{"formula": "Rb3Fe2CoTe4Se2O24(021)", "sg": "P-1, triclinic", "xc": "an ML model of the study of adsorption in HSE06+D4 (starting from r2SCAN's structures)", "energy change on hydrogen adsorption using the HSE06 hybrid functional with Grimme's D4 dispersion [eV]": -2.16}
{"formula": "IrAs", "sg": "Pnma", "case": "(310) surface", "xc": "ML-RPBE", "RPBE ΔE_ads(*H) [eV]": -0.27}